A fitted model's guesses (not calculations).

With ML-r²SCAN, we obtain for Hf6ZnSe2 (P-62m) a Young's modulus of elasticity of 172 GPa.
With ML-r²SCAN, we obtain for Sc2GaAl3 (Fmmm) a Young's modulus of elasticity of 162 GPa.